# Approximate values from a learned model for possibly hypothetical materials

Calculations on Ta4CoAs (space group I422) with ML-r2SCAN yield a plasma energy in r2SCAN of 2.31 eV.

With ML-r2SCAN, we obtain for CrCaLa (space group Pmma, orthorhombic) a plasma frequency of 1.92 eV.

Calculations on Sc4AsS3 (space group Cmmm) with ML-r2SCAN yield a plasma frequency of 4.71 eV.

With ML-r2SCAN, we obtain for AgCu3CoNbMn (space group Cmcm, orthorhombic) a plasma frequency of 3.01 eV.

With ML-r2SCAN, we obtain for BiSn8Be7As16 (space group I-4, tetragonal) a plasma frequency of 1.88 eV.

Calculations on Zr5Cr6Si2Ir3 (space group P42/mmc) with ML-r2SCAN yield a plasma frequency of 2.00 eV.

With ML-r2SCAN, we obtain for Bi5SnPt3 (space group P31m, trigonal) a plasma frequency of 4.17 eV.

Calculations on ordered Mg0.5Zn4.5Sb (space group P4/mmm, tetragonal) with ML-r2SCAN yield a plasma frequency of 7.23 eV.

Calculations on Zn16PtSc2 (space group R3m, rhombohedral) with ML-r2SCAN yield a plasma frequency of 3.64 eV.

With ML-r2SCAN, from the Fermi surface, we obtain for Ag2CoSr6Ba3 (space group C2, monoclinic) a mean plasma frequency of 1.51 eV.

With ML-r2SCAN, we obtain for RuMgLa (space group P21/c, monoclinic) a plasma frequency of 2.13 eV.

With ML-r2SCAN, we obtain for IrY6S5 (space group R-3, rhombohedral) a plasma frequency of 2.11 eV.

Calculations on V4U2Al3C3 (space group C2/c) with ML-r2SCAN yield a plasma frequency of 1.66 eV.

Calculations on Zr12La3N17 (space group P-3c1, trigonal) with ML-r2SCAN, from the Fermi surface yield a mean plasma frequency of 2.79 eV.

Calculations on Au2Rh2Ir7GaLa12 (space group R3, rhombohedral) with ML-r2SCAN yield a plasma frequency of 2.22 eV.

Calculations on WMo4Fe (space group P4/mmm) with ML-r2SCAN yield a plasma frequency of 5.25 eV.

Calculations on Mg2CoNiPd3Pt3 (space group P-3m1) with ML-r2SCAN yield a plasma frequency of 4.61 eV.

With ML-r2SCAN, we obtain for TiSb6Cu5 (space group Cmmm, orthorhombic) a plasma frequency of 4.64 eV.

With ML-r2SCAN, we obtain for Al8Mg2YSr (space group P63/mmc, hexagonal) a plasma frequency of 4.35 eV.

With ML-r2SCAN, we obtain for Dy2Co7B3 (space group P6/mmm) a plasma frequency of 2.19 eV.

With ML-r2SCAN, we obtain for SnHf12Sb3 (space group Pmmm, orthorhombic) a plasma frequency of 3.25 eV.

Calculations on InRh4Mg2Sc (space group P4/mmm, tetragonal) with ML-r2SCAN yield a plasma frequency of 5.05 eV.

With ML-r2SCAN, we obtain for In2Si (space group P21/m, monoclinic) a plasma frequency of 5.69 eV.

Calculations on ZnBaP (space group Pnma, orthorhombic) with ML-r2SCAN+rVV10 yield a plasma frequency of 2.20 eV.

With ML-r2SCAN, we obtain for RuPd6IrZn8Y4 (space group P-4m2, tetragonal) a plasma frequency of 3.79 eV.

With ML-r2SCAN, we obtain for Au8SnCd15LaSr3 (space group Ima2, orthorhombic) a plasma frequency of 3.30 eV.

With ML-r2SCAN, we obtain for La2Ir3Cr (space group Cmmm, orthorhombic) a plasma frequency of 2.78 eV.

Calculations on Ba3RuGa3 (space group Cmcm) with ML-r2SCAN yield a plasma frequency of 2.25 eV.

With ML-r2SCAN, we obtain for TaTi3C4 (space group P4/mmm, tetragonal) a plasma frequency of 5.08 eV.

With ML-r2SCAN, we obtain for Hf2ScTa2Cu8Si10 (space group P4/mmm) a plasma frequency of 2.98 eV.

With ML-r2SCAN, from the Fermi surface, we obtain for Be3Sc2YSiB2 (space group P63/mmc, hexagonal) a mean plasma frequency of 3.81 eV.

With ML-r2SCAN, we obtain for Pt4Y2Sc (space group Immm, orthorhombic) a plasma frequency of 3.80 eV.